Machine-learning estimates, not calculations

compound	theory	remark	work of separation [J/m²]
PrH2(110) grown on Dy2O3(110)	estimated r2SCAN+rVV10	this method failed a lab check: work of separation	1.85
Pnma IrSi(011) on Pnma Ir3Si4(100)	estimated r2SCAN+rVV10	-	3.84
Tc(0001) grown on cubic ZnS(110)	estimated r2SCAN+rVV10	this method failed a lab check: work of separation	1.88
CoAl(110) bonded to Sc-terminated ScB2(0001)	estimated r2SCAN+rVV10	this method has passed no lab check, and failed one on pairs that react	3.68